Estimated by a model fitted to DFT

| compound | method | remark | W_sep [J m-2] |
|---|---|---|---|
| Cmcm YGe(010) on I4/mmm Bi2O2Se(101) | ML-estimated r2SCAN+rVV10 | this method failed a lab check: work of separation | 1.33 |
| FeSn(10-10)/BaF2(111) | ML-estimated r2SCAN+rVV10 | this method failed a lab check: work of separation | 0.29 |